Pt(111) in contact with PbWO4(101) (scheelite structure) / ML-r2SCAN+rVV10 with HSE06 band edges / n-type Schottky barrier: 2.75 eV
Ni(111) in contact with InTaO4(010) (wolframite structure) / ML-r2SCAN+rVV10 with HSE06 band edges / n-type Schottky barrier: 1.87 eV
Cr(110) on BaSO4(100) (baryte structure) / ML-r2SCAN+rVV10 with HSE06 band edges / n-type Schottky barrier: 2.86 eV
Mg(0001) in contact with CaO(110) (rock salt structure) / ML-r2SCAN+rVV10 with HSE06 band edges / n-type Schottky barrier: 1.29 eV
Cu3Au(111) on LaScO3(100) (orthorhombic perovskite structure) / ML-r2SCAN+rVV10 with HSE06 band edges / n-type Schottky barrier: 2.62 eV
Sn(100) in contact with Sn-terminated CaSnO3(010) (orthorhombic perovskite structure) / ML-r2SCAN+rVV10 with HSE06 band edges / n-type Schottky barrier: 1.14 eV
Ta(110) on Mg-ended KMgF3(001) (cubic perovskite structure) / ML-r2SCAN+rVV10 with HSE06 band edges / n-type Schottky barrier: 3.54 eV
Ti(0001) on TiO2(101) (anatase structure) / ML-r2SCAN+rVV10 with HSE06 band edges / n-type Schottky barrier: 0.04 eV
V(110) in contact with La2SiO5(−101) (X1 oxyorthosilicate structure) / ML-r2SCAN+rVV10 with HSE06 band edges / n-type Schottky barrier: 1.86 eV
Na(110) on ZrSiO4(101) (zircon structure) / ML-r2SCAN+rVV10 with HSE06 band edges / n-type Schottky barrier: 1.65 eV
Ag(001) on SrF2(110) (fluorite structure) / ML-r2SCAN+rVV10 with HSE06 band edges / n-type Schottky barrier: 4.03 eV
Be(0001) in contact with LiGaO2(010) (β-NaFeO2 structure) / ML-r2SCAN+rVV10 with HSE06 band edges / n-type Schottky barrier: 1.15 eV
Ga(010) on ZrSiO4(100) (zircon structure) / ML-r2SCAN+rVV10 with HSE06 band edges / n-type Schottky barrier: 1.86 eV
Li(110) in contact with KMgF3(110) (cubic perovskite structure) / ML-r2SCAN+rVV10 with HSE06 band edges / n-type Schottky barrier: 1.92 eV
TiN(001) in contact with MoO3(100) (molybdite structure) / ML-r2SCAN+rVV10 with HSE06 band edges / n-type Schottky barrier: 0.37 eV
Au(001) in contact with Ta2O5(110) (B-type pentoxide structure) / ML-r2SCAN+rVV10 with HSE06 band edges / n-type Schottky barrier: 2.53 eV
Os(0001) in contact with LaGaO3(010) (orthorhombic perovskite structure) / ML-r2SCAN+rVV10 with HSE06 band edges / n-type Schottky barrier: 2.74 eV
Ce(111) in contact with LaOCl(001) (matlockite structure) / ML-r2SCAN+rVV10 with HSE06 band edges / n-type Schottky barrier: 0.89 eV
Pt(111) in contact with ScN(001) (rock salt structure) / ML-r2SCAN+rVV10 with HSE06 band edges / n-type Schottky barrier: 0.15 eV
TiAl(101) in contact with GaN(11−20) (wurtzite structure) / ML-r2SCAN+rVV10 with HSE06 band edges / n-type Schottky barrier: 0.87 eV
Cu(111) in contact with MgAl2O4(001) (spinel structure) / ML-r2SCAN+rVV10 with HSE06 band edges / n-type Schottky barrier: 3.35 eV
K(110) in contact with ThO2(110) (fluorite structure) / ML-r2SCAN+rVV10 with HSE06 band edges / n-type Schottky barrier: 1.78 eV
CuPd(110) in contact with C(111) (diamond structure) / ML-r2SCAN+rVV10 with HSE06 band edges / n-type Schottky barrier: 3.86 eV
RuAl(110) in contact with Sr2TiO4(001) (K2NiF4 structure) / ML-r2SCAN+rVV10 with HSE06 band edges / n-type Schottky barrier: 0.45 eV